Estimates, from a fitted model

ML-estimated volume resistivity [μΩ cm]
ScPt3N: 70
CrBiPO: 244
Ba0.02Na0.98: 7.6
LuSi3B2: 38.6
Sr4Ge20Ag3: 124
Pd8Co: 12.3
CoRu2S4: 507
CeSn2.76Si0.24: 47.3
Dy3Si6Pt20: 43.2
Ni0.05Zr0.8Si0.2Te3: 137
WCoGe: 127
GdSiRh3 (No. 221): 122
Hf3Si (No. 86): 118
CaSi2B: 51